# ML estimates (not first-principles results)

With ML-HSE06, we obtain for LaCl3 (P63/m) a high-frequency dielectric constant of 3.48.

Calculations on HgTiO3 (P21) with ML-r²SCAN yield a static εr of 33.2.

With ML-r2SCAN+rVV10, we obtain for a TaN(100) contact to GaTe monolayer a work of adhesion W_adh for rigid separation of 1.34 J/m².

Calculations on the Ga0.125Al0.875As/Ge interface on a (110) InAs substrate with ML-HSE06 + SOC (remark: this method failed a lab check) yield an Ec(Ge) - Ec(Al0.875Ga0.125As) of -0.76 eV.

With ML-r²SCAN, we obtain for TmBi2O4Br (P4/mmm) a formation energy from the elements of -2.19 eV/atom.

With ML-r2SCAN+rVV10 with HSE06 band edges, we obtain for C(110) (Fd-3m)/Ca4P2O(101) (I4/mmm), lattice match 2 an Ev(C) - Ev(Ca4P2O) of -0.72 eV.

With ML-HSE06, we obtain for amorphous Si53Y39Ta8 oxide (remark: a learned potential made the glass) an estimated band gap (tail states included) of 5.50 eV.

Calculations on Fm-3m MgO(100) on R-3 SbI3(10-11) with ML-r2SCAN+rVV10 (remark: this method failed a lab check) yield a work of separation W_sep of 0.25 J/m².